Rough figures, taken from calculations and perturbed at random.

Question: For interstitial Li at the Si₀.₅Ge₀.₅/Si(111) interface (1.95×10¹⁴ atoms/cm²) (remark: the alloy is an ordered stand-in), what is the segregation energy (from the interior of Si0.5Ge0.5) in approximate DFT (r2SCAN)? Answer: -0.02 eV.
We consider interstitial F at the In₀.₅Ga₀.₅P/GaAs(001) interface (0.78×10¹⁴ atoms/cm²), for which the approximate DFT (r2SCAN) segregation energy (from the interior of In0.5Ga0.5P) is about -0.24 eV.
When Sb in place of As at the interface of In0.5Al0.5As on In0.5Ga0.5As(001) (0.72×10¹⁴ per cm²) is treated with approximate DFT (r2SCAN), the segregation energy (from the interior of In0.5Al0.5As) is -0.08 eV.
System: Sb incorporated on Ge or Si sites at the boundary between the Si₀.₇₅Ge₀.₂₅ layer and the underlying Si(001) (0.84×10¹⁴ atoms/cm²) (remark: the alloy is an ordered stand-in); functional: approximate DFT (r2SCAN); segregation energy (from the interior of Si): about 0.0 eV.
Density functional theory with approximate DFT (r2SCAN) puts the segregation energy (from the interior of In0.5Al0.5P) for Si substituting for Al, Ga or In at the In₀.₅Al₀.₅P/In₀.₅Ga₀.₅P(001) interface (0.78×10¹⁴ atoms/cm²) at about -0.2 eV.
Within approximate DFT (r2SCAN), the segregation energy (from the interior of Si) for Tl incorporated on Ge or Si sites at the boundary between the Si₀.₇₅Ge₀.₂₅ layer and the underlying Si(110) (0.6×10¹⁴ atoms/cm²) (remark: the alloy is an ordered stand-in) comes to about -0.09 eV.
In the approximate DFT (r2SCAN) description of the Si/Si₀.₇₅Ge₀.₂₅(001) heterostructure with Sb replacing an interfacial Ge or Si atom (0.83×10¹⁴ atoms/cm²) (remark: the alloy is an ordered stand-in), the segregation energy (from the interior of Si0.75Ge0.25) is about 0.03 eV.
For an interfacial B_Ge or B_Si defect in the Ge/Si(001) heterostructure (0.84×10¹⁴ atoms/cm²), the segregation energy (from the interior of Si) expected from approximate DFT (r2SCAN) is about -0.3 eV.
Turning to Se in place of Ge or Si at the interface of Si0.5Ge0.5 on Si(001) (1.69×10¹⁴ per cm²) (remark: the alloy is an ordered stand-in), the approximate hybrid DFT (HSE06) segregation energy (from the interior of Si) amounts to about -0.01 eV.
Property: segregation energy (from the interior of In0.5Ga0.5P); system: boron sitting on gallium or indium sites where the In₀.₅Ga₀.₅P layer meets the underlying GaAs(001) (1.56×10¹⁴ atoms/cm²); approximate DFT (r2SCAN) value: -0.03 eV.
The segregation energy (from the interior of Al0.25Ga0.75N) obtained with approximate DFT (r2SCAN) for Bi substituting for N at the Al₀.₂₅Ga₀.₇₅N/GaN(0001) heterointerface (0.95×10¹⁴ atoms/cm²) is about -0.4 eV.
[approximate hybrid DFT (HSE06)] The segregation energy (from the interior of Si) for Be in place of Si at the interface of GaP on Si(001) (1.69×10¹⁴ per cm²) is about -1.16 eV.
Q: What is the approximate hybrid DFT (HSE06) segregation energy (from the interior of GaN) for S substituting for N at the In₀.₂₅Ga₀.₇₅N/GaN(0001) heterointerface (2.85×10¹⁴ atoms/cm²)? A: about -0.52 eV.
With exchange and correlation described by approximate DFT (r2SCAN), the segregation energy (from the interior of GaP) for interstitial Br at the GaP/Si(001) interface (1.69×10¹⁴ atoms/cm²) is -0.4 eV.
